None of the values below was calculated or measured; each is a machine-learned estimate of what the named method would yield. Some random noise has been added.

System: a vacancy of S next to interstitial vanadium in zinc-blende ZnS (F-43m); functional: surrogate HSE06 hybrid DFT; binding energy E$_b$ (neutral defects, isolated defects minus complex): about 2.54 eV.
Question: For N on O's site next to Se on O's site in β-Ga2O3 (C2/m), what is the binding energy for neutral pair from neutral constituents (positive means attraction) in surrogate HSE06 hybrid DFT? Answer: -0.1 eV.
The short answer is that the surrogate HSE06 hybrid DFT pair binding energy (positive if bound) for neutral pair from neutral constituents for the H interstitial neighboring the Al interstitial in zircon-type ZrSiO₄ is about 0.7 eV.
We report the surrogate HSE06 hybrid DFT association energy (isolated defects minus complex) for neutral defects for Be on Ga's site next to Ti on Ga's site in zinc-blende GaP (F-43m) as 2.1 eV.
Surrogate HSE06 hybrid DFT pairing energy (neutral defects, energy released on pairing) for the barium-selenium pair (Ba_Zn–Se_O) in IGZO (P2/m, No. 10, compositionally ordered alloy): -0.5 eV.
Surrogate HSE06 hybrid DFT predicts the binding energy (positive if they attract) (between neutral defects) for a nearest-neighbor Va_N–Ga_B pair in zinc blende BN to be about 3.48 eV.
For 1L MoTe2 containing an added O atom on top of the layer and an adsorbed Li atom as nearest neighbours, the defect-pair binding energy (all species neutral, positive for attraction) at the surrogate HSE06 hybrid DFT level of theory is about 0.9 eV.
Applied to Fe_i-Co_i in 2H-WSe2 (P6_3/mmc), surrogate HSE06 hybrid DFT gives the complex binding energy (neutral defects, positive = bound) as 1.1 eV.
At the surrogate HSE06 hybrid DFT level, the binding energy (positive if they attract) (between neutral defects) for Ta on the B site next to Zr at an interstitial site (Ta_{B}–Zrᵢ) in cubic BAs (F4̄3m) is 2.72 eV.
Q: What is the surrogate HSE06 hybrid DFT pairing energy (neutral pair from neutral constituents, > 0 is attractive) for the (F_{i}–Zn_{i}) defect complex in rhombohedral lanthanum aluminate? A: about 4.35 eV.
The short answer is that the surrogate HSE06 hybrid DFT pairing energy for neutral defects (energy cost of separating the pair) for a nearest-neighbor Va_O–As_Hf pair in monoclinic HfO₂ is 2.08 eV.
The surrogate HSE06 hybrid DFT E_b (neutral defects, energy cost of separating the pair) for a complex of a Cu substitutional on Ce and a Pd substitutional on Ce in ceria (CeO2) (Fm-3m) is about -0.5 eV.
For vanadium at an interstitial site next to Bi incorporated on the O sublattice in rutile TiO₂ (P4₂/mnm), the pairing energy (> 0 is attractive) for neutral defects at the surrogate HSE06 hybrid DFT level of theory is 1.1 eV.
With the surrogate HSE06 hybrid DFT functional, the binding energy (neutral defects, > 0 is attractive) for a Ca-for-In substitution adjacent to an O vacancy defect in ZnGaInO4 (P2/m, no. 10, an ordered alloy) works out to 3.2 eV.
The surrogate HSE06 hybrid DFT pair binding energy (isolated defects minus complex) for neutral pair from neutral constituents for the complex formed by the N interstitial and the Ag interstitial in magnesia (MgO) is 5.36 eV.
Next is the Te–S complex (Te$_\text{F}$–S$_\text{i}$) in cubic CaF$_{2}$, where surrogate HSE06 hybrid DFT puts the E$_{bind}$ (neutral defects, positive = bound) at 2.2 eV.
For interstitial Al next to interstitial Cl in zinc-blende ZnSe (F-43m), surrogate HSE06 hybrid DFT gives the binding energy (neutral pair from neutral constituents, energy cost of separating the pair) as 3.37 eV.
